HfGa3 contact on InP(110) by ML-r2SCAN with HSE06 band edges (remark: this method failed a lab check) -> Schottky barrier Φn 0.29 eV
NbTeI3 (space group P2/c), hydrogen interstitial by an ML model of the study of a defect (r2SCAN+rVV10, against HSE06's band edges) (remark: further charges may be stable) -> ΔEf of the defect at midgap under optimal growth conditions for its formation 1.63 eV
Pt3IrSi2 (space group Ibam) by ML-r2SCAN -> plasma frequency 4.25 eV
TiHfO4 (space group I41/a), (211)-oriented surface, from the bulk band edges by ML-HSE06 -> ionisation energy 8.26 eV
Bi3SbS6 (space group P21/m), (10-3)-oriented surface by ML-r2SCAN+rVV10 -> γ_surf 0.34 J/m^2
ZnSn7Cd8Cu16Te32 (space group I-42m) by ML-HSE06 -> estimated Eg 0.67 eV
a-Si0.52B0.48O1.48N0.18 by ML-r2SCAN (remark: a learned potential made the glass) -> dielectric constant κ (static) 3.89
TiCo7 (space group Im-3m), cobalt vacancy diffusion, path: the easiest by ML-r2SCAN on a learned potential's paths -> Em 0.83 eV
Ca4Y2In3Ge2Au (space group I4/mmm), (112)-oriented surface by ML-r2SCAN -> γ_surf 0.86 J/m^2
Mn9VSb3Te2Au9 (space group P63/m) by ML-r2SCAN+rVV10 -> bulk modulus 88 GPa
TlAg16Al7Y8O32 (space group I-4) by ML-HSE06 -> estimated Eg 1.95 eV
TaCs2I4F2 (space group P1), (112)-oriented surface by ML-r2SCAN+rVV10 -> ionisation energy 4.87 eV